Machine-learning estimates, not calculations

I-42d AgInS₂(110)/F-43m InP(110) junction
functional: ML-predicted r2SCAN+rVV10
work of separation (WoS): 1.35 J m-2

P-6m2 NbN(10-10)/Fm-3m LuN(100) junction
functional: ML-predicted r2SCAN+rVV10
remark: this method failed a lab check: work of separation
work of separation (WoS): 1.59 J m-2

I4/mmm In(101) on R-3m KBiS2(11-20)
functional: ML-predicted r2SCAN+rVV10
remark: this method failed a lab check: work of separation
work of separation (WoS): 0.55 J m-2

P6₃mc PbI₂(0001) [4H polytype]/P6₃/mmc Al₅C₃N(0001) junction
functional: ML-predicted r2SCAN+rVV10
work of separation (WoS): 0.27 J m-2

P6₃/mmc Lu(0001)/Im-3m Mo(110) junction
functional: ML-predicted r2SCAN+rVV10
work of separation (WoS): 3.76 J m-2

Im-3m Nb(100)/Fm-3m NbC(100) junction
functional: ML-predicted r2SCAN+rVV10
work of separation (WoS): 4.77 J m-2

Immm Nb₃B₄(101)/P6₃/mmc GaSe(0001) junction
functional: ML-predicted r2SCAN+rVV10
remark: this method failed a lab check: work of separation
work of separation (WoS): 1 J m-2

Pm-3m Pd₃Sn(100)/P6₃/mmc CuScO₂(11-22) junction
functional: ML-predicted r2SCAN+rVV10
remark: this method failed a lab check: work of separation
work of separation (WoS): 1.84 J m-2

Cmcm V₂B₃(010)/P-62m TaN(11-20) junction
functional: ML-predicted r2SCAN+rVV10
work of separation (WoS): 5.46 J m-2

Fm-3m ScAs(100)/Fm-3m VN(100) junction
functional: ML-predicted r2SCAN+rVV10
work of separation (WoS): 1.17 J m-2

Pm-3m AuZn(100)/I4₁/amd CaCrO₄(100) junction
functional: ML-predicted r2SCAN+rVV10
remark: this method failed a lab check: work of separation
work of separation (WoS): 1.1 J m-2

P-6m2 WN(0001)/I4₁md NbP(001) junction
functional: ML-predicted r2SCAN+rVV10
work of separation (WoS): 5.68 J m-2

Fm-3m AcH₂(110)/P4₂/mnm TaO₂(110) junction
functional: ML-predicted r2SCAN+rVV10
work of separation (WoS): 1.52 J m-2

P-3m1 Ti2O(10-10) on P63mc Ru7B3(0001)
functional: ML-predicted r2SCAN+rVV10
work of separation (WoS): 6.09 J m-2

Pm-3m NdCd(110)/R-3m BaGeF₆(11-20) junction
functional: ML-predicted r2SCAN+rVV10
remark: this method failed a lab check: work of separation
work of separation (WoS): 0.84 J m-2

R-3m LiCoO₂(10-14)/Fm-3m SrO(100) junction
functional: ML-predicted r2SCAN+rVV10
work of separation (WoS): 0.87 J m-2

P6₃/mmc Ho(0001)/C2/m NbTe₂(20-1) junction
functional: ML-predicted r2SCAN+rVV10
work of separation (WoS): 2.08 J m-2

Fd-3m ZnGa₂O₄(100)/Pa-3 PtP₂(100) junction
functional: ML-predicted r2SCAN+rVV10
work of separation (WoS): 2.51 J m-2

I4/mcm TiSb₂(101)/P-42₁c Pd₄Se(100) junction
functional: ML-predicted r2SCAN+rVV10
work of separation (WoS): 3.23 J m-2

P2₁3 PdGa(100)/R-3c LaAlO₃(01-12) junction
functional: ML-predicted r2SCAN+rVV10
remark: this method failed a lab check: work of separation
work of separation (WoS): 1 J m-2

P6/mmm ZrB2(10-11) on F-43m Li2AgSb(100)
functional: ML-predicted r2SCAN+rVV10
remark: this method failed a lab check: work of separation
work of separation (WoS): 2.17 J m-2

P63/mmc Hf(10-10) on P42/mnm MoO2(001)
functional: ML-predicted r2SCAN+rVV10
work of separation (WoS): 4.32 J m-2

Pm-3m NbRh3(110) on Pm-3m NbIr3(110)
functional: ML-predicted r2SCAN+rVV10
work of separation (WoS): 7.15 J m-2

P6/mmm TaB2(0001) on Fm-3m ZrO2(111)
functional: ML-predicted r2SCAN+rVV10
remark: this method failed a lab check: work of separation
work of separation (WoS): 2.01 J m-2